Estimated by a model fitted to DFT

ML-predicted r²SCAN+rVV10 gives P42/mnm SnO2(100) on F-43m BP(100) an ideal work of separation of 2.62 J/m^2.

ML-predicted r²SCAN+rVV10 gives P63/mmc Cd(10-11) on I41md TaAs(001) an ideal work of separation of 2.62 J/m^2.

ML-predicted r²SCAN+rVV10 predicts that cubic LiGa(111) deposited on orthorhombic PtGe2(110) has an ideal work of separation of 1.47 J/m^2.

ML-predicted r²SCAN+rVV10 predicts that Cmcm Zr3AlN(001) on P42/mnm MgH2(110) (remark: this method failed a lab check: work of separation) has an ideal work of separation of 1.85 J/m^2.

ML-predicted r²SCAN+rVV10 gives cubic HoRh(100) deposited on tetragonal CoGa3(001) an ideal work of separation of 3.86 J/m^2.

ML-predicted r²SCAN+rVV10 predicts that orthorhombic Cu3Ge(001) deposited on rhombohedral GaBO3(10-11) (remark: this method failed a lab check: work of separation) has an ideal work of separation of 0.65 J/m^2.

ML-predicted r²SCAN+rVV10 gives tetragonal TiAl3(001) deposited on cubic MgPd(110) an ideal work of separation of 2.82 J/m^2.

ML-predicted r²SCAN+rVV10 predicts that trigonal Ti2O(01-11) deposited on hexagonal AuSn(10-10) has an ideal work of separation of 2.24 J/m^2.